Surrogate-model predictions

| Crystal | Symmetry | System | Method | Remark | (2+/+) defect level above the top of the valence band [eV] |
|---|---|---|---|---|---|
| monoclinic hafnium dioxide | P2₁/c | tungsten–chromium defect pair (W_Hf–Crᵢ) | ML-estimated DFT-HSE06 | shallow levels aren't counted | 3.18 |